Estimated by a model fitted to DFT

Q: What does ML-predicted HSE06 give for a single Ge atom replacing W next to interstitial Be in 2H-WSe2?
A: The Fermi-level-dependent binding energy at mid-gap is 2.05 eV.

Task: estimate the ML-HSE06 result for Sc on Al's site next to interstitial O in wurtzite AlN [P63mc].
Answer: binding energy of the complex formed via Sc_Al(0) + O_i(0) → Sc_Al–O_i(0) 0.52 eV

Task: estimate the estimated HSE06 result for the Fe_Y-Sr_Y complex in cubic Y2O3 [Ia-3] (remark: shallow levels aren't counted).
Answer: transition level above valence band (-1/-2) 3.42 eV

Task: estimate the ML-estimated HSE06 result for a vacancy on the Si sublattice immediately neighbouring Ag on the Si sublattice in 4H-SiC.
Answer: binding energy of the pair in charge state -3 0.06 eV

Task: estimate the ML-HSE06 result for N at a site normally held by O as a nearest neighbour of the W_Zr substitutional defect in HfZrO4 [Pc] (an ordered alloy) (remark: shallow levels aren't counted).
Answer: transition level above valence band (0/-1) 4.12 eV

Task: estimate the estimated HSE06 result for Sn on In's site next to interstitial Cu in bixbyite In2O3.
Answer: energy released by the reaction Sn_In(+1) + Cu_i(+2) → Sn_In–Cu_i(+3) -0.75 eV

Q: What does ML-HSE06 give for Cl on O's site next to Ta on La's site in hexagonal La2O3 (remark: shallow levels aren't counted)?
A: The charge transition level (-2/-3) below the conduction band minimum is 0.17 eV.

Task: estimate the surrogate HSE06 result for the Cu_Ga-V_N pair in wurtzite GaN [P63mc] (remark: shallow levels aren't counted).
Answer: ε(+2/+1) above the valence band maximum 0.23 eV

Q: What does surrogate HSE06 give for Sn at a site normally held by Ga adjacent to B substituting for Ga in beta-Ga2O3 [C2/m]?
A: The binding energy of the pair in charge state +2 is -0.2 eV.

Q: What does ML-r2SCAN give for Re migration by the interstitial mechanism in HfO2 [P21/c] (monoclinic, charge +3)?
A: The kinetic barrier to long-range diffusion is 3.08 eV.

Q: What does ML-estimated HSE06 give for interstitial H next to interstitial Mn in β-Si3N4 [P63/m]?
A: The binding energy (positive if they attract) (H_i(+1) + Mn_i(+2) → H_i–Mn_i(+3)) is -1.16 eV.

Task: estimate the ML-predicted HSE06 result for one Cr atom in an interstitial position as a nearest neighbour of Zn on the B sublattice in cubic BN.
Answer: binding energy (Fermi level at the conduction band's bottom) 0.36 eV

Task: estimate the ML-estimated HSE06 result for the V_Sb-Cr_i complex in zinc-blende GaSb [F-43m].
Answer: Fermi-level-dependent binding energy at the conduction band's bottom 1.51 eV

Q: What does ML-estimated HSE06 give for a single P atom replacing Si paired with the Fe_i defect at nearest-neighbour distance in diamond cubic Si [Fd-3m]?
A: The binding energy (positive if they attract) (P_Si(+1) + Fe_i(+1) → P_Si–Fe_i(+2)) is -0.47 eV.

Q: What does surrogate r2SCAN give for Be_Zr bound to a nearest-neighbour Zr vacancy [-6] in tetragonal ZrO2?
A: The migration barrier is 2.08 eV.

Q: What does ML-estimated HSE06 give for the Ba_La-Mn_Al pair in rhombohedral perovskite LaAlO3 (remark: shallow levels aren't counted)?
A: The transition level for -1/-2 relative to the VBM is 2.92 eV.

Task: estimate the surrogate HSE06 result for C substituting for Al paired with a Be atom at an interstitial site in α-Al2O3.
Answer: complex binding energy for total charge +1 3.45 eV

Task: estimate the estimated HSE06 result for an interstitial Be atom with the Ga_Ge substitutional defect as its nearest neighbour in rutile GeO2.
Answer: neutral-state association energy 4.59 eV

Q: What does ML-estimated HSE06 give for As replacing a Si atom next to substitutional B on the Si sublattice in alpha-quartz SiO2?
A: The stabilization energy of the pair in As_Si(+1) + B_Si(-1) → As_Si–B_Si(0) is 1.44 eV.

Q: What does estimated HSE06 give for a vacancy left by a missing S atom directly beside Ga at a site normally held by S in 2H-MoS2 [P63/mmc]?
A: The binding energy of the neutral pair is 0.78 eV.

Q: What does surrogate r2SCAN give for S_i, q = +2 in zircon, ZrSiO4?
A: The activation energy for migration is 1.4 eV.

Task: estimate the ML-predicted r2SCAN result for Ta migration by the interstitial mechanism in SrTiO3 [I4/mcm] (tetragonal, charge +3).
Answer: hopping barrier for long-range diffusion 2.39 eV

Q: What does surrogate HSE06 give for a single Y atom replacing In directly beside I on the P sublattice in zinc-blende InP [F-43m]?
A: The binding energy when E_F lies at mid-gap is 0.11 eV.

Task: estimate the surrogate HSE06 result for the Al_In substitutional defect adjacent to one Al atom in place of a host In atom in crystalline InGaZnO4, with Ga and Zn ordered in rows (remark: shallow levels aren't counted).
Answer: +1/0 level relative to the VBM 0.27 eV

Q: What does surrogate r2SCAN give for Ag in interstitial configuration [0] in diamond?
A: The migration enthalpy is 0.7 eV.

Q: What does estimated HSE06 give for substitutional P on the O site in the first coordination shell of a single Cu atom replacing Zn in wurtzite ZnO?
A: The complex binding energy, Cu_Zn(+1) + P_O(+3) → Cu_Zn–P_O(+4) is 1.22 eV.

Q: What does ML-estimated HSE06 give for Zr on interstitial sites in the +4 charge state in orthorhombic Si2N2O?
A: The migration barrier is 1.54 eV.

Q: What does surrogate HSE06 give for the nearest-neighbour configuration of Be substituting for Sn and Si substituting for Sn in α-SnO?
A: The binding energy (positive if they attract) (between neutral defects) is 0.2 eV.

Task: estimate the surrogate HSE06 result for F at an O site next to a N interstitial in wurtzite BeO [P63mc] (remark: shallow levels aren't counted).
Answer: ε(0/-2) referenced to the valence band edge 6.24 eV

Q: What does ML-predicted HSE06 give for a nearest-neighbor pair of a Ti_W substitution and a N atom occupying a S site in 2H-WS2 (remark: shallow levels aren't counted)?
A: The transition level above valence band (-1/-2) is 0.9 eV.

Task: estimate the ML-predicted HSE06 result for a vacancy of O next to interstitial Co in hafnon, HfSiO4 (remark: shallow levels aren't counted).
Answer: ε(+3/+2) referenced to the valence band edge 2.3 eV

Q: What does estimated HSE06 give for the nearest-neighbour configuration of the V_Cd defect and Zr at a site normally held by Cd in zinc-blende CdTe (remark: shallow levels aren't counted)?
A: The transition level above valence band (+2/0) is 0.11 eV.